Estimated by a model fitted to DFT

With ML-predicted HSE, we obtain for the Nb_Al–Na_i pair in corundum (aluminum oxide) (remark: shallow levels aren't counted) a charge-state transition level (−/0) referenced to the VBM of 6.96 eV.

With ML-predicted HSE, we obtain for Al on Hf's site next to interstitial O in monoclinic HfO2 (P21/c) (remark: shallow levels aren't counted) a charge-state transition level (−/0) referenced to the VBM of 1.48 eV.